Task: estimate the ML-r²SCAN result for strontium copper silicide (SrCu4Si2) (Cmmm).
Answer: density 6.06 g/cm³

Q: What does ML-r²SCAN give for CS4Se3Y8 (R-3m)?
A: The density is 5.19 g/cm³.

Task: estimate the ML-r²SCAN result for Cu2Ge2Ir7NbPdZr (Pbcm).
Answer: density 15.6 g/cm³

Q: What does ML-r²SCAN give for PaCo4 (I4/m)?
A: The density is 11.2 g/cm³.